Formula, Functional, Remark, Hole barrier from the first layer into the second [eV]
Cd0.1875Mg0.8125S/In0.5Ga0.5As0.875P0.125 on a (001) Hg0.3125Mg0.6875S substrate, ML-HSE06 + SOC, this method failed a lab check, -2.2